Compound, Space group, Method, Hole mass [m_e]
Na2MnBr4, C2/m, ML-r²SCAN+rVV10, 2.88